Values estimated by a neural network (not first-principles results)

orthorhombic Sr6Hf3PdO14 [Cmce, #64] by ML-r2SCAN → birefringence Δn 0.032
rhombohedral YB [R-3m, #166] by ML-r2SCAN+rVV10 → phonon cutoff frequency 732 cm^-1
trigonal Mg15Al5Cu8Ir4 [P-3m1, #164] by ML-r2SCAN → σ_abs/V for a small spherical nanoparticle in water at λ = 400–700 nm 16.4 μm²/μm³
rhombohedral Cu3Sn12W6Se2O3 [R3m, #160] by ML-r2SCAN → ρλ product along the least favorable axis 166 ×10⁻¹⁶ Ω m²
orthorhombic ZnO(OCu) [Pmn2_1, #31] by ML-r2SCAN+U → volume per atom 11.0 Å³/atom
tetragonal CaIr2P2 [I4/mmm, #139] by ML-r2SCAN → speed of sound (transverse waves) 2.89 km s⁻¹
BaFe4Ge12 [Im-3] by ML-r2SCAN → mean sound speed 3.21 km s⁻¹
tetragonal Ag12FAl3 [P4/mmm, #123] by ML-r2SCAN → σ_abs/V for a small spherical nanoparticle in water at λ = 400–700 nm 28.5 μm²/μm³